Estimates for ideal, clean interfaces

With estimated r2SCAN+rVV10, we obtain for the YSi(111)/Mo$_{2}$C(101) interface a work of separation of 3.28 J/m².
With estimated r2SCAN+rVV10, we obtain for R-3m PdCoO2(0001) on I41md NbAs(001) a work of separation of 5.4 J/m².
Calculations on the Y$_{3}$Ge$_{5}$(010)/RuAl(111) interface with estimated r2SCAN+rVV10 yield a work of separation of 4.04 J/m².
With estimated r2SCAN+rVV10, we obtain for the Ni(111)/YSb(100) interface a work of separation of 2.42 J/m².
With estimated r2SCAN+rVV10, we obtain for P4/mbm V3B2(110) on P63/mmc K3Sb(0001) (remark: this method failed a lab check: work of separation) a work of separation of 0.98 J/m².
Calculations on the RbLuSe$_{2}$(0001)/Ba$_{2}$OTe(001) interface with estimated r2SCAN+rVV10 yield a work of separation of 0.15 J/m².
With estimated r2SCAN+rVV10, we obtain for the Nb$_{2}$C(100)/rhombohedral Al$_{2}$O$_{3}$(01$\bar{1}$2) interface (remark: this method failed a lab check: work of separation) a work of separation of 1.69 J/m².
Calculations on I4/mmm TiAl3(112) on Fm-3m Au(111) with estimated r2SCAN+rVV10 yield a work of separation of 2.89 J/m².